## ScB (Fm-3m), (110) surface
ML-RPBE results
adsorption energy of atomic oxygen at the GGA-RPBE level: -2.9 eV

## YSnTaO<sub>6</sub> (P4<sub>2</sub>nm), (110)-oriented surface
ML-r2SCAN meta-GGA results
ionization potential (IP): 7.2 eV

## LaCu<sub>3</sub>FeTc<sub>3</sub>O<sub>12</sub> (R-3), at a temperature of 300 K
ML-r2SCAN+U results
lattice thermal conductivity without isotope scattering: 4 W/(m·K)

## Zr<sub>3</sub>Ta<sub>4</sub>V<sub>2</sub>O<sub>21</sub> (Cm)
ML-r2SCAN meta-GGA results
modulus of rigidity (G): 53 GPa

## AcCoNi4 (Cmmm)
ML-HSE06 hybrid DFT results
predicted energy band gap: 0.0 eV

## Ge/In<sub>x</sub>Al<sub>1−x</sub>As (x = 0.5) heterojunction grown on Si<sub>0.75</sub>Ge<sub>0.25</sub>(001)
ML-HSE06 + SOC results
remark: this method failed a lab check
valence-band offset (first layer minus the second layer): 0.7 eV

## VS<sub>3</sub>O<sub>9</sub> (Cc), (010)-oriented surface, from the bulk band edges
ML-HSE06 hybrid DFT results
ionization potential (IP): 7.4 eV

## Sc<sub>2</sub>SbIr<sub>3</sub>Ru<sub>3</sub>N<sub>3</sub> (Pnma)
ML-r2SCAN meta-GGA results
remark: without LO-TO splitting
ω<sub>max</sub>(Γ): 684 cm-1

## BaPd<sub>3</sub>O<sub>4</sub> (Pm-3n), Pd–Ba antisite pair, charge: 0
ML-r2SCAN meta-GGA results
total energy change on exchanging the positions of two nearby atoms: 5.2 eV

## Na<sub>4</sub>BiVO<sub>6</sub> (C2)
ML-r2SCAN meta-GGA results
hole mass: 5 m_0

## BAsO<sub>4</sub> (Pmma)
ML-r2SCAN+rVV10 results
modulus of rigidity (G): 56 GPa

## FrTe<sub>2</sub> (Pnma)
ML-r2SCAN meta-GGA results
modulus of rigidity (G): 5 GPa

## LiMnFeIrPt<sub>2</sub> (P4/mmm)
ML-r2SCAN meta-GGA results
formation enthalpy: -0.4 eV atom⁻¹

## amorphous As24Ga16S60
ML-r2SCAN+D3 results
remark: a learned potential made the glass
predicted gap without tail states: 1.9 eV

## single-layer PtS<sub>2</sub> on a Ru(0001) electrode
ML-r2SCAN+rVV10 with HSE06 band edges results
remark: this method failed a lab check
n-type SBH: 1.3 eV

## RuGa2 (Pnnm), neutral Ga vacancy, Ga-rich
ML-r2SCAN meta-GGA results
defect formation enthalpy ΔH<sub>f</sub>: 2.2 eV